Estimated by a model fitted to DFT

The Pt–Co complex (PtSi–CoSi) in zincblende Si0.5Ge0.5 [F-43m, cubic] (ordered arrangement of the alloy atoms) was studied in ML-estimated HSE (remark: shallow levels aren't counted), where its transition level above valence band (-1/-2) equals 0.83 eV. Within surrogate HSE, the Li–Al complex (LiIn–AlIn) in bixbyite In2O3 (remark: shallow levels aren't counted) is found to have a transition level above valence band (-1/-2) of 1.48 eV. The N–Hf complex (NO–HfSc) in cubic Sc2O3 was studied in surrogate HSE (remark: shallow levels aren't counted), where its transition level above valence band (+5/+3) equals 1.01 eV. Within ML-estimated HSE, the Zr–B complex (ZrB–BN) in hexagonal BN (remark: shallow levels aren't counted) is found to have a transition level above valence band (+1/0) of 2.05 eV. Within ML-estimated HSE, the Be–Cl complex (Be_{i}–Cl_{C}) in 3C-SiC (remark: shallow levels aren't counted) is found to have a transition level above valence band (+2/+1) of 1.66 eV. The Cr–Mg complex (Cr_{i}–Mg_{Si}) in β-Si3N4 was studied in estimated HSE (remark: shallow levels aren't counted), where its transition level above valence band (0/-1) equals 2.67 eV. The Mn–Y complex (Mn_{i}–Y_{Al}) in w-AlN was studied in surrogate HSE (remark: shallow levels aren't counted), where its transition level above valence band (0/-1) equals 5.35 eV. Ca on Ga's site next to Y on Ga's site in beta-Ga2O3 [C2/m] was studied in ML-HSE (remark: shallow levels aren't counted), where its transition level above valence band (0/-1) equals 0.85 eV. Within surrogate HSE, the Sr–As complex (SrGe–AsO) in hexagonal GeO2 (remark: shallow levels aren't counted) is found to have a transition level above valence band (-1/-2) of 4.66 eV. Within surrogate HSE, the F–Ca complex (FO–CaHf) in ferroelectric orthorhombic HfO2 (remark: shallow levels aren't counted) is found to have a transition level above valence band (-1/-3) of 5.78 eV. The Li–H complex (Li_{i}–H_{i}) in A-type La2O3 was studied in ML-predicted HSE (remark: shallow levels aren't counted), where its transition level above valence band (+2/0) equals 3.21 eV. The Sc–Be complex (ScIn–BeGa) in InGaZnO4 [P2/m, monoclinic] (ordered arrangement of the alloy atoms) was studied in ML-predicted HSE (remark: shallow levels aren't counted), where its transition level above valence band (+1/0) equals 0.3 eV. The vacancy–Zr complex (VAs–ZrB) in cubic BAs [F-43m, cubic] was studied in estimated HSE (remark: shallow levels aren't counted), where its transition level above valence band (+2/+1) equals 0.04 eV. Within ML-HSE, the N–Mn complex (N_{i}–Mn_{Al}) in α-Al2O3 [R-3c, rhombohedral] (remark: shallow levels aren't counted) is found to have a transition level above valence band (-2/-3) of 7.94 eV. The C–Ag complex (C_{i}–Ag_{Si}) in diamond cubic Si was studied in surrogate HSE (remark: shallow levels aren't counted), where its transition level above valence band (+1/0) equals 0.27 eV. Within ML-predicted HSE, the Na–K complex (Na_{i}–K_{i}) in low quartz (SiO2) (remark: shallow levels aren't counted) is found to have a transition level above valence band (+2/0) of 5.13 eV. Interstitial Cl next to interstitial Co in MgO [Fm-3m] was studied in ML-predicted HSE (remark: shallow levels aren't counted), where its transition level above valence band (0/-1) equals 5.8 eV. Within ML-HSE, Fe on Ga's site next to Mo on Ga's site in wurtzite GaN [P63mc] (remark: shallow levels aren't counted) is found to have a transition level above valence band (+2/+1) of 1.57 eV. Within estimated HSE, the vacancy–Ta complex (VIn–TaIn) in cubic InP [F-43m, cubic] (remark: shallow levels aren't counted) is found to have a transition level above valence band (0/-1) of 0.49 eV. Within estimated HSE, I on F's site next to In on Ca's site in CaF2 [Fm-3m] (remark: shallow levels aren't counted) is found to have a transition level above valence band (+2/+1) of 1.84 eV. Ga on W's site next to Zr on W's site in 2H-WS2 [P63/mmc] was studied in estimated HSE (remark: shallow levels aren't counted), where its transition level above valence band (-2/-3) equals 1.1 eV. Within ML-HSE, the N–Cl complex (N_{i}–Cl_{i}) in m-ZrO2 (remark: shallow levels aren't counted) is found to have a transition level above valence band (+3/+2) of 1.52 eV. Within estimated HSE, the Be–As complex (BeSi–AsSi) in Si2N2O [Cmc21, orthorhombic] (remark: shallow levels aren't counted) is found to have a transition level above valence band (-1/-3) of 5.21 eV. The Y–Ba complex (YHf–BaZr) in ordered Hf0.5Zr0.5O2 [Pc, monoclinic] (ordered arrangement of the alloy atoms) was studied in surrogate HSE (remark: shallow levels aren't counted), where its transition level above valence band (+1/0) equals 0.68 eV. Within ML-estimated HSE, the Fe–Al complex (Fe_{i}–Al_{C}) in cubic diamond (C) (remark: shallow levels aren't counted) is found to have a transition level above valence band (0/-1) of 4.7 eV. Within ML-predicted HSE, the Y–P complex (YTi–PTi) in anatase (TiO2) (remark: shallow levels aren't counted) is found to have a transition level above valence band (+1/0) of 0.97 eV. The Na–B complex (NaSi–BSi) in zircon-type HfSiO4 was studied in ML-estimated HSE (remark: shallow levels aren't counted), where its transition level above valence band (-3/-4) equals 3.36 eV.